These calculated values have been blurred a little, so none is exact.

What does approximate r2SCAN+rVV10 with HSE06 band edges give for the conduction band step from Bi2Te3 to ZrNBr of a vertical ZrNBr/Bi2Te3 heterostructure of monolayers? 0.8 eV.
Entry for S on O's site next to Si on Hf's site in monoclinic HfO2 (P21/c) (remark: the host may rearrange around S_O–Si_Hf(+8); S_O–Si_Hf(+8) may not be converged; S_O–Si_Hf(+4) has rearranged away from the named sites; a level of S_O–Si_Hf may be missing): approximate PBE0 charge-state transition level (8+/4+) referenced to the VBM = about 1.1 eV.
Going by approximate HSE06, the complex binding energy (isolated defects minus complex) for neutral pair from neutral constituents for the vacancy–fluorine complex (V_Ga–F_i) in gallium nitride (remark: v_Ga–F_i(0) can rearrange into a lower defect; v_Ga–F_i can rearrange into a lower defect; F_i can rearrange into a lower defect) should be about 3.29 eV.
When the B-on-Ga or B-on-In substitutional defect at the interface of In0.5Ga0.5P on (001) GaAs (1.56×10¹⁴ cm⁻²) is treated with approximate r²SCAN, the energy difference ΔE (Ga site in the 2nd GaAs atomic plane minus main interfacial site) is about 0.0 eV.
If approximate HSE06 is used for the phosphorus–hydrogen complex (P_Si–H_i) in α-quartz silica (remark: P_Si–H_i(+2) is lower with its parts further apart), the resulting charge-state transition level (2+/0) referenced to the VBM is about 2.8 eV.
Approximate HSE06 predicts the complex binding energy (isolated defects minus complex) for neutral pair from neutral constituents for the oxygen–tantalum complex (O_S–Ta_Mo) in 2H-molybdenum disulfide (P63/mmc, no. 194) to be about 0.29 eV.
Going by approximate r²SCAN, the barrier to migration along the (0 0 1) plane for interstitial bromine (Br_i) diffusion in beryllium oxide (P63mc, no. 186, wurtzite, charge state +1) should be 1.93 eV.
Property: complex binding energy (isolated defects minus complex) for Be_B′ + S_N^• → (Be_B-S_N)^×; system: the beryllium–sulfur complex (Be_B–S_N) in boron nitride (F-43m, no. 216); approximate PBE0 value: 0.74 eV.
Going by approximate HSE06, the metastable charge-state transition level (+/0) under the CBM for N on O's site in InGaZnO4 (P2/m, an ordered alloy) should be about 2.49 eV.
According to approximate r2SCAN+rVV10 with HSE06 band edges, the valence band step from SnS to PtS2 for SnS on PtS2 (remark: this method failed a lab check: barrier for holes) equals -1.32 eV.
Property: energy of segregation to the interface from within In0.25Ga0.75As; system: Sb_As at the In0.25Ga0.75As/GaAs(001) interface (1.56×10¹⁴ cm⁻²); approximate HSE06 value: -0.03 eV.
Result for the zinc–vacancy complex (Zn_Ga–V_Ga) in CuAu-type InGaAs2 (chemically ordered alloy) (remark: Zn_Ga–v_Ga(-1) can rearrange into a lower defect; Zn_Ga–v_Ga can rearrange into a lower defect; v_Ga can rearrange into a lower defect), approximate HSE06 level, complex binding energy (isolated defects minus complex) for neutral pair from neutral constituents: -0.23 eV.
Next is the gallium–scandium complex (Ga_Al–Sc_Al) in aluminum nitride, where approximate PBE0 puts the complex binding energy (isolated defects minus complex) for Ga_Al^× + Sc_Al^× → (Ga_Al-Sc_Al)^× at -0.04 eV.
In this work, the ΔE_m for 3D migration for interstitial cobalt (Co_i) diffusion in germanium (charge state +1, unpaired electrons: 2) (remark: The search reached its limit of time before it had tried every likely hop, so a lower path is likelier than usual) at the approximate HSE06 level is about 0.89 eV.
The table lists the approximate r²SCAN dopant segregation energy (interface minus Si bulk) for GaP on Si(001) with As incorporated on Si sites at the interface (0.84×10¹⁴ cm⁻²) as -0.09 eV.
